K5Cu6As5Rh4Se6S9 [Pmma]
functional: ML-r²SCAN and r²SCAN+rVV10
electronic permittivity: 9

Fr3CsAlCl4F15 [Pc]
functional: ML-r2SCAN
shear modulus: 5 GPa

B-type pentoxide-structured Nb2O5(110) covered by Sc(0001)
functional: ML-r²SCAN+rVV10
remark: this method failed a lab check
work of separation: 3.9 J/m²

TaN(10-11) [P-62m] grown on tetragonal SrS2(001)
functional: ML-r²SCAN+rVV10
remark: this method failed a lab check
work of separation: 2.6 J/m²

a-Si–Ge–B–O (16.7 at.% Si, 9.7 at.% Ge, 8.3 at.% B and 65.3 at.% O)
functional: ML-r²SCAN with HSE06's shift
remark: a learned potential made the glass; this method failed a lab check
predicted Tauc gap: 6.1 eV

KCuC [I4/mmm]
functional: ML-r2SCAN
remark: without LO-TO splitting
highest zone-center phonon: 1516 cm⁻¹

Y24Al7RuO48 [Cm], interstitial O, in the growth that favours it most
functional: ML-r²SCAN with HSE06 band edges
remark: further charges may be stable
formation energy with Fermi level in mid gap: 1.1 eV

TbSnSi [Cmcm], interchange of one Si atom and one Sn atom, charge: 0
functional: ML-r2SCAN
energy to exchange two nearby atoms: 0.6 eV

cubic TiC(100) on top of cubic LaAlO3(110), lattice match 2
functional: ML-r²SCAN+rVV10 with HSE06 band edges
remark: this method failed a lab check
electron barrier: 1.3 eV

a-Mg0.8Al0.2O0.94N0.1/InAs heterojunction
functional: ML-r²SCAN with hybrid band edges
remark: a learned potential made the glass; this method failed a lab check
electron barrier: 2.7 eV

ZnGeRuS2 [Cm]
functional: ML-G0W0 with spin-orbit coupling
predicted band gap: 1.1 eV

Ge5O4N4 [Pca21], (110) surface
functional: ML-r2SCAN
ionization energy: 6.7 eV

MgCdGe2P4 [I-4], at 300 K
functional: ML-r2SCAN
isotopically pure lattice thermal conductivity: 15 W/(m K)

Cd3ZnTe4 [P-43m], Mn atom occupying a Zn lattice site, in the growth that favours it most
functional: ML-r²SCAN+rVV10 with HSE06 band edges
remark: further charges may be stable
formation energy with Fermi level in mid gap: -0.1 eV

monoclinic Nb2O5(100) grown on monoclinic LaTaO4(011)
functional: ML-r²SCAN+rVV10
remark: this method failed a lab check
work of separation: 1.2 J/m²

O-terminated diamond(001) with a FeCo2Si overlayer
functional: ML-r²SCAN with HSE06 band edges
remark: this method failed a lab check
electron barrier: 3.3 eV